Compound; Space group; Case; Method; Remark; Result
Ba8O24Ta4Zr3; P-1; -; ML-r2SCAN; -; shear modulus 85 GPa
Ba4As2O; I4/mmm; As and Ba on each other's sites, charge: 0; ML-r²SCAN+rVV10; -; energy to exchange two nearby atoms 5.6 eV
BNaO2; R-3c; -; ML-HSE06, on the structure from r²SCAN; -; electronic permittivity in HSE06 2.3
BeCdSn2P4; I-4; Be vacancy, in the growth that favours it most; ML-r²SCAN+rVV10 with HSE06 band edges; further charges may be stable; formation energy with Fermi level in mid gap 1.6 eV
AlTiV4; Cmmm; -; ML-r2SCAN; -; bulk modulus 122 GPa
F-43m YNiBi(110) on Pnma GeSe(001); -; -; ML-r²SCAN+rVV10 with HSE06 band edges; -; valence offset (film less substrate) 0.5 eV
CuLaSe3Sn; Cmcm; -; ML-r2SCAN; -; electron effective mass 0.6 m_e
Ag3Cu4F12; Im-3; -; ML-r2SCAN; -; plasma frequency 0.9 eV
RbThClO6; P312; -; ML-r2SCAN; -; hole mass 9 m_e
1T-TaS2/1L BiOCl contact; -; -; ML-r²SCAN+rVV10 with HSE06 band edges; this method failed a lab check; electron barrier 0.6 eV
glassy 44.4Bi2O3-34.9TiO2-14.3Y2O3-6.3CaO (mol%); -; -; ML-r²SCAN+rVV10; a learned potential made the glass; density 7.0 g/cm³
(100)-oriented Ca2NO3P surface; Pnma; from the bulk band edges; ML-r2SCAN; -; ionization potential 4.2 eV
PPtZr4; P4/mcc; Pt–Zr antisite pair, charge: 0; ML-r2SCAN; -; energy to exchange two nearby atoms 2.3 eV
glassy Si0.5Al0.5O1.43N0.214; -; -; an ML model of a learned potential; -; density 2.6 g/cm³
(001)-oriented BaO11Zr5 surface; P2_1/c; -; ML-RPBE; -; adsorption energy of S by RPBE 0.9 eV
Ir3PdScSi3; P-6; -; ML-r2SCAN; -; plasma frequency 2.8 eV